Estimates for ideal, clean interfaces

V(110)/C(110) (diamond structure)
functional: estimated r2SCAN+rVV10
remark: this method failed its lab check
work of separation: 7.2 J/m²

CoAl(110)/TiSi-terminated Ti5Si3(10−11) (Mn5Si3 structure)
functional: estimated r2SCAN+rVV10
remark: this method has passed no lab check, and failed one on pairs that react
work of separation: 3.44 J/m²

Ti2O(01-11) (P-3m1)/Cu2HgSiTe4(110) (I-42m)
functional: estimated r2SCAN+rVV10
remark: this method failed a lab check: work of separation
work of separation: 1.94 J/m²

Cs(110) (Im-3m)/Hf2S(10-12) (P6_3/mmc)
functional: estimated r2SCAN+rVV10
work of separation: 0.73 J/m²

I4/mcm Zr2Ni(110) on Cmcm TaB(001)
functional: estimated r2SCAN+rVV10
work of separation: 4.7 J/m²

NbN(10-12) (P-6m2)/LaAsTe(001) (Pnma)
functional: estimated r2SCAN+rVV10
remark: this method failed a lab check: work of separation
work of separation: 2.14 J/m²

NbGa3(101) (I4/mmm)/BeSiN2(100) (Pna2_1)
functional: estimated r2SCAN+rVV10
remark: this method failed a lab check: work of separation
work of separation: 2.06 J/m²

VB2(10-12) (P6/mmm)/Ca4Sb2O(001) (I4/mmm)
functional: estimated r2SCAN+rVV10
remark: this method failed a lab check: work of separation
work of separation: 1.5 J/m²